trigonal Hf2Te in P-3m1, No. 164; ML-PBEsol + spin-orbit coupling; resistivity at 300 K 44.0 μΩ cm
glassy Ag5Se79Sn16; ML-r2SCAN+rVV10 (remark: a learned potential made the glass); Young's modulus 18.3 GPa
orthorhombic TiCu6Zn in Pmm2, No. 25; ML-r2SCAN+rVV10; shear modulus 56 GPa
monoclinic Sr6Al6Ga4Ni3Au2 in P21/c, No. 14, single Sr ↔ Ga site swap, charge: 0; ML-r2SCAN; energy to exchange two nearby atoms 2.11 eV
Ru2Si in contact with c-BN(001); ML-r2SCAN with HSE06 band edges (remark: this method failed a lab check); electron barrier 3.38 eV
monolayer ZrNCl on VSe2; ML-r2SCAN+rVV10 with HSE06 band edges (remark: this method failed a lab check); electron barrier 0.60 eV
amorphous Si31Ge8S61; ML-r2SCAN+D3 (remark: a learned potential made the glass); predicted gap without tail states 2.65 eV
Td-WTe2/1L-WSi2N4 contact; ML-r2SCAN+rVV10 with HSE06 band edges (remark: this method failed a lab check); electron barrier 1.58 eV